Estimated by a model fitted to DFT

ML-predicted r²SCAN+rVV10 gives Fm-3m Cu(100) on Pnnm RuP2(001) (remark: this method failed a lab check: work of separation) a work of separation per unit area of 2.68 J m-2. ML-predicted r²SCAN+rVV10 gives L12 HfIr3(100)/orthorhombic RuB2(110) a work of separation per unit area of 5.07 J m-2. ML-predicted r²SCAN+rVV10 gives cubic MgPd(100)/tetragonal Ti5Si4(001) a work of separation per unit area of 3.71 J m-2. ML-predicted r²SCAN+rVV10 predicts that orthorhombic YSi(001)/cubic CoSi2(110) has a work of separation per unit area of 2.61 J m-2. ML-predicted r²SCAN+rVV10 predicts that Fd-3m YRh2(111) on P63/mmc AlTi4N3(0001) has a work of separation per unit area of 3.8 J m-2. ML-predicted r²SCAN+rVV10 predicts that L12 HfIr3(111)/cubic ScAl3(111) has a work of separation per unit area of 5.05 J m-2. ML-predicted r²SCAN+rVV10 gives CaCu5-type ThIr5(0001)/hexagonal Ti(10-11) a work of separation per unit area of 7.03 J m-2. ML-predicted r²SCAN+rVV10 gives tetragonal ZnGeAs2(110)/trirutile MgSb2O6(001) a work of separation per unit area of 1.32 J m-2. ML-predicted r²SCAN+rVV10 predicts that trigonal CaZn2P2(0001)/rhombohedral LaAlO3(10-11) has a work of separation per unit area of 0.85 J m-2. ML-predicted r²SCAN+rVV10 predicts that tetragonal ZrH2(112)/cubic HfB12(100) has a work of separation per unit area of 3.37 J m-2. ML-predicted r²SCAN+rVV10 predicts that monoclinic HfTe3(001)/hexagonal Co(10-10) has a work of separation per unit area of 1.62 J m-2. ML-predicted r²SCAN+rVV10 gives cubic Fe(100)/monoclinic MoO2(100) a work of separation per unit area of 2.63 J m-2. ML-predicted r²SCAN+rVV10 predicts that cubic Nb3Ge(100)/rhombohedral BiAlO3(11-20) (remark: this method failed a lab check: work of separation) has a work of separation per unit area of 3.34 J m-2. ML-predicted r²SCAN+rVV10 predicts that hexagonal Cr2AlC(0001)/orthorhombic CrB(021) has a work of separation per unit area of 6.34 J m-2. ML-predicted r²SCAN+rVV10 gives P21/c MoO2(10-1) on Pbcm TlF(100) (remark: this method failed a lab check: work of separation) a work of separation per unit area of 0.45 J m-2. ML-predicted r²SCAN+rVV10 predicts that C2/c Li3TaO4(001) on F-43m VFeSb(100) has a work of separation per unit area of 1.22 J m-2. ML-predicted r²SCAN+rVV10 gives orthorhombic PdGe(101)/cubic PtAl(100) a work of separation per unit area of 2.3 J m-2. ML-predicted r²SCAN+rVV10 predicts that hexagonal NdGa2(0001)/orthorhombic Rb2PtS2(011) (remark: this method failed a lab check: work of separation) has a work of separation per unit area of 1.01 J m-2. ML-predicted r²SCAN+rVV10 gives tetragonal Zr3Ge(100)/tetragonal Zr3Te(100) a work of separation per unit area of 3.34 J m-2. ML-predicted r²SCAN+rVV10 predicts that P63/mmc Re(10-11) on F-43m AlAs(110) (remark: this method failed a lab check: work of separation) has a work of separation per unit area of 2.97 J m-2. ML-predicted r²SCAN+rVV10 gives tetragonal MoO2(100)/trigonal ZrTe2(0001) a work of separation per unit area of 0.24 J m-2. ML-predicted r²SCAN+rVV10 predicts that fcc Au(110)/cubic Co2MnGa(110) has a work of separation per unit area of 3.08 J m-2. ML-predicted r²SCAN+rVV10 gives rock-salt NdSb(100)/tetragonal CuAu(001) a work of separation per unit area of 2.04 J m-2. ML-predicted r²SCAN+rVV10 gives C2/m Ti8Se3(001) on Fm-3m Ir(110) a work of separation per unit area of 5.11 J m-2.